Machine-learning estimates, not calculations

HfSiO$_4$(101)/AgMg(110) interface
functional: estimated r2SCAN+rVV10
remark: this method failed a lab check: a work of adhesion's change between two substrates
work of separation: 1.42 J/m²

tetragonal ZrS(001) on cubic Fe$_3$O$_4$(100)
functional: estimated r2SCAN+rVV10
work of separation: 1.04 J/m²

tetragonal CrO$_2$(100) on tetragonal CdSnAs$_2$(110)
functional: estimated r2SCAN+rVV10
remark: this method failed a lab check: work of separation
work of separation: 1.13 J/m²

tetragonal CuInSe$_2$(110) on orthorhombic BiInO$_3$(100)
functional: estimated r2SCAN+rVV10
work of separation: 0.95 J/m²

cubic MgPd(110) on hexagonal Mo$_2$GaC(10-10)
functional: estimated r2SCAN+rVV10
work of separation: 1.86 J/m²

body-centered cubic W(100) on rhombohedral Ti$_2$O$_3$(11-20)
functional: estimated r2SCAN+rVV10
work of separation: 3.27 J/m²

cubic BAs(110) on trigonal CaCd$_2$As$_2$(0001)
functional: estimated r2SCAN+rVV10
work of separation: 0.46 J/m²

P6422 TaSi2(10-10) on R-3m Y2C(10-14)
functional: estimated r2SCAN+rVV10
work of separation: 2.87 J/m²

Fm-3m YH2(111) on I4/mmm TiAl3(101)
functional: estimated r2SCAN+rVV10
work of separation: 1.94 J/m²

I4/mmm TiGa3(001) on Im-3m Li(100)
functional: estimated r2SCAN+rVV10
work of separation: 2.09 J/m²

tetragonal Mo$_2$N(001) on tetragonal V$_3$B$_2$(201)
functional: estimated r2SCAN+rVV10
work of separation: 4.32 J/m²

CsCl-type TiTc(100) on normal spinel MgIn$_2$S$_4$(100)
functional: estimated r2SCAN+rVV10
remark: this method failed a lab check: work of separation
work of separation: 2.55 J/m²